Approximate values: calculated results with some random noise added.

Next is S for Ge in plane 1 (site 4, with 3 Ti, 2 Ge and 1 Si as neighbours) at a contact of amorphous Ti0.50(Si,Ge)0.50 on Si0.5Ge0.5, sample 22, where approximate r²SCAN (VASP, relaxed) puts the impurity segregation energy from the bulk at -1.7 eV.
According to approximate DFT-HSE06, the migration energy along [0 0 1] for Ag hopping between interstitial positions in orthorhombic disilicon dinitride oxide (q = 0, unpaired electrons: 1) equals 0.36 eV.
Using approximate r²SCAN+rVV10 with HSE06 band edges, we find that the conduction band offset (HfNCl relative to GaS) for HfNCl on GaS is about -0.89 eV.
The approximate r²SCAN+rVV10 with HSE06 band edges number for the Schottky barrier to the conduction band of I4/mcm Ta5Si3(101) on P-3m1 Cs2PtC2(10-10) (remark: this method failed a lab check: a barrier's change between two metals on one substrate) is 0.41 eV.
We consider the B-K pair (B_Si–K_i) in α-quartz silicon(IV) oxide (P3221) (remark: the host may rearrange around B_Si–K_i(-2); some electrons of B_Si–K_i(-2) may be the host's own), for which the approximate DFT-r2SCAN (0/-2) CTL above the VBM is 6.40 eV.
Q: What is the approximate DFT-HSE06 (0/-1) CTL above the VBM for the Al-vacancy pair (AlZn–VZn) in wurtzite zinc monoxide? A: about 0.94 eV.
System: interstitial Cu at the In0.5Al0.5As/In0.5Ga0.5As(001) interface (at a coverage of 1.44 × 10¹⁴ atoms cm⁻²); functional: approximate DFT-HSE06; interfacial segregation energy relative to bulk In0.5Ga0.5As: about 0.10 eV.
Approximate DFT-HSE06 predicts the (+1/0) CTL below the CBM for the La-Ta pair (LaZr–TaHf) in monoclinic hafnium zirconate (HfZrO4) (Pc, alloy in an ordered configuration) to be 5.12 eV.
For the Cl-In pair (ClSe–InZn) in zinc-blende ZnSe (F-43m), the approximate DFT-HSE06 (+2/0) CTL above the VBM is 2.0 eV.
For the interfacial segregation energy relative to bulk In0.25Ga0.75N for B in place of Ga or In at the interface of In0.25Ga0.75N on GaN(0001) (0.71×10¹⁴ per cm²), the approximate DFT-r2SCAN value is about 0.02 eV.
In approximate PBE0, the pair binding energy ((Ge_La-Zr_La)[0] from Ge_La[-1] + Zr_La[+1], energy cost of separating the pair) associated with the Ge-Zr pair (GeLa–ZrLa) in hexagonal lanthanum sesquioxide (P-3m1) (remark: Ge_La–Zr_La(0) has rearranged away from the named sites; the host may rearrange around Ge_La–Zr_La(0)) is about 0.71 eV.
For Ni hopping between interstitial positions in garnet Y3Al5O12 (q = +2, unpaired electrons: 2), the 3D migration barrier at the approximate DFT-HSE06 level of theory is about 1.1 eV.
For H hopping between interstitial positions in wurtzite aluminium nitride (q = -1), the migration energy along [0 0 1] at the approximate DFT-r2SCAN level of theory is 2.1 eV.
Question: For a ZrSe3/InSe van der Waals heterostructure, what is the conduction band offset (ZrSe3 relative to InSe) in approximate r²SCAN+rVV10 with HSE06 band edges? Answer: about -0.26 eV.
